# Properties predicted by machine learning for possibly hypothetical materials

Formula, Theory, Remark, Density [g/cc]
amorphous Si7Se93, ML-r²SCAN+rVV10, a learned potential made the glass, 4.02
amorphous Hf96Cu4 oxynitride with 31% N, ML-r²SCAN+rVV10, a learned potential made the glass, 9.86
non-crystalline Se46S28Ge21Ga5, ML-r²SCAN+rVV10, a learned potential made the glass, 3.64
amorphous Mg60La40 oxide, ML-r²SCAN+rVV10, a learned potential made the glass, 4.77
non-crystalline Ge71S22Sb5Si2, ML-r²SCAN+rVV10, a learned potential made the glass, 4.62
non-crystalline As52Te24In24, ML-r²SCAN+rVV10, a learned potential made the glass, 5.62
non-crystalline HfO2-In2O3-ZrO2 (molar ratio 70:11.1:18.9), ML-r²SCAN+rVV10, a learned potential made the glass, 8.31
non-crystalline Al0.81Si0.19O0.73N0.58, ML-r²SCAN+rVV10, a learned potential made the glass, 3.07
non-crystalline W46B34Ge12Al8, ML-r²SCAN, a learned potential made the glass, 12.86
non-crystalline TiO2-SnO2-MgO-Al2O3 (molar ratio 44:25.3:20.9:9.9), ML-r²SCAN+rVV10, a learned potential made the glass, 4.42
non-crystalline Al0.91Y0.09O0.91N0.39, ML-r²SCAN+rVV10, a learned potential made the glass, 3.34
non-crystalline GeO2-PbO-Al2O3 (molar ratio 57:31.3:11.7), ML-r²SCAN+rVV10, a learned potential made the glass, 5.23
amorphous Si47Hf46Al7 oxide, ML-r²SCAN+rVV10, a learned potential made the glass, 5.40
non-crystalline WO3-TiO2-SrO (molar ratio 78:17:5), ML-r²SCAN+rVV10, a learned potential made the glass, 5.20
non-crystalline Ta2O5-Al2O3-MgO (molar ratio 39.3:31.6:29.1), ML-r²SCAN+rVV10, a learned potential made the glass, 5.98
amorphous As14S56Te30, ML-r²SCAN+rVV10, a learned potential made the glass, 3.80
non-crystalline Se41As34P25, ML-r²SCAN+rVV10, a learned potential made the glass, 4.07
non-crystalline Se38Sb32Ge30, ML-r²SCAN+rVV10, a learned potential made the glass, 5.26
non-crystalline In52S30Ge18, ML-r²SCAN+rVV10, a learned potential made the glass, 5.52
amorphous Si72P18Al10 oxide, ML-r²SCAN+rVV10, a learned potential made the glass, 2.28
amorphous As11Ge16Te34Se39, ML-r²SCAN+rVV10, a learned potential made the glass, 4.80
a-Zr53Nb32La15, ML-r²SCAN, a learned potential made the glass, 6.98
a-Ni78Ge22, ML-r²SCAN, a learned potential made the glass, 8.79
non-crystalline Al2O3-La2O3-B2O3-ZrO2 (molar ratio 50.9:15.5:15.5:18.2), ML-r²SCAN+rVV10, a learned potential made the glass, 3.98
amorphous Al60Ge22Sr10Ti8 oxide, ML-r²SCAN+rVV10, a learned potential made the glass, 3.66
non-crystalline SiO2-GeO2-B2O3 (molar ratio 51.6:43.2:5.3), ML-r²SCAN+rVV10, a learned potential made the glass, 2.79
non-crystalline TiO2-HfO2-SiO2 (molar ratio 57:29:14), ML-r²SCAN+rVV10, a learned potential made the glass, 5.35
amorphous Hf37Al33La24Pb6 oxide, ML-r²SCAN+rVV10, a learned potential made the glass, 6.86
non-crystalline Te0.81B0.19O1.43N0.31, ML-r²SCAN+rVV10, a learned potential made the glass, 5.14
a-Co50Fe29B16C5, ML-r²SCAN, a learned potential made the glass, 7.95
a-Ga47Sn28Ge25, ML-r²SCAN+rVV10, a learned potential made the glass, 5.81
non-crystalline Al2O3-Li2O (molar ratio 76:24), ML-r²SCAN+rVV10, a learned potential made the glass, 2.83